Estimates for ideal, clean interfaces

Crystal & Method & Remark & Work of separation [J/m^2] \\
\hline
YNi$_{2}$ (100) (Fd$\bar{3}$m)/Bi$_{2}$Ru$_{2}$O$_{7}$ (100) (Fd$\bar{3}$m) & ML-r2SCAN+rVV10 & - & 5 \\
CoAl (110) (Pm$\bar{3}$m)/ThRh$_{3}$ (100) (Pm$\bar{3}$m) & ML-r2SCAN+rVV10 & - & 4.52 \\
V$_{2}$O$_{5}$ (001) (P2$_{1}$/m)/SbI$_{3}$ (0001) (R$\bar{3}$) & ML-r2SCAN+rVV10 & - & 0.21 \\
Nb (110) (Im$\bar{3}$m)/LiAlSi (100) (F$\bar{4}$3m) & ML-r2SCAN+rVV10 & this method failed a lab check: work of separation & 3.13 \\
Co$_{2}$AlSi$_{2}$ (01$\bar{1}$1) (P$\bar{3}$m1)/MgBe$_{2}$N$_{2}$ (10$\bar{1}$1) (P$\bar{3}$m1) & ML-r2SCAN+rVV10 & this method failed a lab check: work of separation & 0.87 \\
NiAs (10$\bar{1}$0) (P6$_{3}$/mmc)/TiSi$_{2}$ (021) (Cmcm) & ML-r2SCAN+rVV10 & - & 2.19 \\
Ti$_{3}$AlN (110) (Pm$\bar{3}$m)/CuScO$_{2}$ (11$\bar{2}$2) (P6$_{3}$/mmc) & ML-r2SCAN+rVV10 & this method failed a lab check: work of separation & 3.57 \\
Cu$_{6}$Sn$_{5}$ (001) (C2/c)/PdHg (101) (P4/mmm) & ML-r2SCAN+rVV10 & - & 1.86 \\